crystal; symmetry; case; theory; result
NiRhY2; Pmn21; -; ML-DFT (r2SCAN); mean interband ε2 from 800 to 2500 nm 34.7
HgBeSe2; P-4m2; -; ML-r²SCAN+rVV10; estimated least direct gap with spin-orbit coupling 0.89 eV
hexagonal K2GeSi3O9; #176; at T = 300 K; ML-DFT (r2SCAN); isochoric heat capacity 2.20 MJ/(m³ K)
Ba2Sr6CaAl6Sb12; P-3m1; -; ML-r²SCAN+rVV10; interband ε2 (2 eV) 5.38
cubic ScCu2In; #225; -; ML-DFT (r2SCAN); volume 16.1 Å³/atom
tetragonal ordered Cs0.5K0.5Cl; #129; -; ML-DFT (r2SCAN); r2SCAN gap without the coupling 5.52 eV
rhombohedral CoSn3F3; #160; (11-20) surface plane; ML-r²SCAN+rVV10; estimated gap at face 1.01 eV
MgGeO3; Pnma; (120) surface; ML-DFT (r2SCAN); filled surface states above valence top 0.494 eV